{"compound": "Li₇Sc₂Ga₇Se₈S₉", "space_group": "No. 9", "method": "ML-r2SCAN+rVV10", "hole mass [m_e]": 1.28}
{"compound": "Cr in Ir at 750 K", "method": "ML-r2SCAN meta-GGA", "free energy of segregation to grain boundaries [eV]": -0.11}
{"compound": "Hf₄Al₅W₂Au₂", "space_group": "No. 12", "system": "(131) surface", "method": "ML-RPBE", "adsorption energy of H by RPBE [eV]": -0.83}
{"compound": "BiHfTe", "space_group": "P3m1", "method": "ML-r2SCAN+rVV10", "predicted band gap [eV]": 0.00}
{"compound": "In(101) coating on TiAl-terminated Ti₃AlN(001) (antiperovskite type)", "method": "ML-r2SCAN+rVV10", "remark": "this method failed a lab check", "work of separation [J/m²]": 2.01}
{"compound": "TiVSe₄ in bilayer form", "method": "ML-r2SCAN+rVV10", "remark": "this method failed a lab check", "work of separation [J/m²]": 0.349}
{"compound": "Ca2RhTaO6", "space_group": "Fm-3m", "method": "ML-r2SCAN meta-GGA", "electron effective mass [electron masses]": 0.51}
{"compound": "CsSi8H", "space_group": "P21/m", "method": "ML-r2SCAN meta-GGA", "formation energy [eV per atom]": -0.05}
{"compound": "Al(001) coating on SrF₂(110) (fluorite type)", "method": "ML-r2SCAN+rVV10 with HSE06 band edges", "electron barrier [eV]": 2.89}
{"compound": "monolayer Bi2Se3 on TiTe2", "method": "ML-r2SCAN+rVV10", "unrelaxed work of separation [J/m²]": 0.25}
{"compound": "TiC(100)/monolayer SnSe₂ junction", "method": "ML-r2SCAN+rVV10", "unrelaxed work of separation [J/m²]": 0.62}
{"compound": "Ta₂Ru₃Ge", "space_group": "No. 123", "method": "ML-r2SCAN meta-GGA", "plasma frequency [eV]": 4.66}
{"compound": "Al₈FeNiIr₈", "space_group": "No. 115", "system": "(112) surface", "method": "ML-r2SCAN meta-GGA", "work function [eV]": 4.94}
{"compound": "Ag₂BeGeS₄", "space_group": "No. 121", "method": "ML-r2SCANh", "remark": "without LO-TO splitting", "highest zone-center phonon [cm⁻¹]": 516}
{"compound": "WSi₂(001)/AlNbO₄(110)", "method": "ML-r2SCAN+rVV10 with HSE06 band edges", "remark": "this method failed a lab check", "electron barrier [eV]": 0.86}
{"compound": "monolayer WSSe (Se side down) on Ru(10-10)", "method": "ML-r2SCAN+rVV10 with HSE06 band edges", "remark": "this method failed a lab check", "electron barrier [eV]": 1.00}
{"compound": "Mn₂TeO₆", "space_group": "No. 60", "method": "ML-HSE06 hybrid DFT", "static dielectric constant": 15.0}
{"compound": "AlS", "space_group": "P63/mmc", "system": "(0001) surface", "method": "ML-r2SCAN meta-GGA", "ionization energy [eV]": 6.22}
{"compound": "Ga₁₁O₁₅N", "space_group": "No. 1", "system": "(1̄11) surface, from the bulk band edges", "method": "ML-r2SCAN+U", "ionization energy [eV]": 7.45}
{"compound": "chalcopyrite copper indium ditelluride", "system": "Sn(In)", "method": "ML-HSE06 hybrid DFT", "remark": "further charges may be stable", "transition level above valence band (+1/0) [eV]": 0.73}
{"compound": "ScTa2V2ReO15", "space_group": "P-1", "method": "ML-r2SCAN meta-GGA", "shear modulus [GPa]": 33.7}
{"compound": "Y₃Al₅", "space_group": "No. 194", "method": "ML-r2SCAN meta-GGA", "phonon-limited resistivity at 300 K [μΩ cm]": 60}
{"compound": "amorphous Y0.9Ga0.1O1.5 on GaN", "method": "ML-r2SCAN with hybrid band edges", "remark": "a learned potential made the glass; this method failed a lab check", "electron barrier [eV]": 1.30}
{"compound": "TaAu₈Zn₂", "space_group": "No. 12", "method": "ML-r2SCAN meta-GGA", "plasma frequency [eV]": 3.99}
{"compound": "Hf₂FeB₂", "space_group": "No. 127", "method": "ML-r2SCAN meta-GGA", "plasma frequency [eV]": 2.67}
{"compound": "HfPt₉Mg₂", "space_group": "No. 123", "method": "ML-r2SCAN meta-GGA", "bulk modulus [GPa]": 221}
{"compound": "LaAl₀.₇₅Sc₀.₂₅O₃/AgTa₀.₅Sb₀.₅O₃ heterojunction, (001) orientation, at the in-plane lattice constant of SrTiO₃", "method": "an ML model of a dielectric-dependent hybrid+SOC", "remark": "this method failed a lab check", "hole barrier from the first layer into the second [eV]": -0.40}
{"compound": "CdFe₄V₂O₁₂", "space_group": "No. 64", "method": "ML-r2SCAN+U", "shear modulus [GPa]": 49.0}
{"compound": "Cu₂ZnSiTe₄(110)/GaAs(110)", "method": "ML-r2SCAN+rVV10 with HSE06 band edges", "valence offset (film less substrate) [eV]": 0.04}
{"compound": "InSb/InAs on InAs0.1875Sb0.8125(001)", "method": "ML-HSE06+SOC", "remark": "this method failed a lab check", "hole barrier from the first layer into the second [eV]": 0.31}
{"compound": "Cr₇Nb", "space_group": "No. 139", "method": "ML-r2SCAN meta-GGA", "predicted band gap [eV]": 0.00}
{"compound": "Cu2ZnGeS4", "space_group": "Pmn21", "system": "interstitial H", "method": "an ML model of the study of a defect (r2SCAN, against HSE06's band edges)", "remark": "further charges may be stable", "defect's formation energy in mid-gap, under the growth that favours it [eV]": 1.95}